Estimates from a network trained on simulations for real and hypothetical materials

Crystal	Space group	Theory	Cohesive energy [eV per atom]
lithium scandium uranium selenide LiScUSe4	Imma	ML-r²SCAN+rVV10	4.9
titanium tin oxide Ti2SnO5	Pnma	ML-r²SCAN+rVV10	6.3
ScGeBO5	Cmme	ML-r2SCAN meta-GGA	6.1
Ni3Ir3O11	Pn-3	ML-r2SCAN meta-GGA	4.9
Nb3GeC	Cmcm	ML-r2SCAN meta-GGA	6.8
Sc-Pt-Ga compound Sc2PtGa	P-6	ML-r2SCAN meta-GGA	5.2
CsMgBr3 (cesium magnesium bromide)	P63/mmc	ML-r²SCAN+rVV10	3.3
Ba3Sc2TaO9	P-3m1	ML-r2SCAN meta-GGA	6.5
magnesium palladium arsenide Mg2Pd9As	P4/mmm	ML-r2SCAN meta-GGA	4.0
magnesium phosphide Mg2P	P-3m1	ML-r2SCAN meta-GGA	2.8
C16H13FN2S	P-1	ML-r²SCAN+rVV10	5.1
YScAsTe	R3m	ML-r²SCAN+rVV10	5.1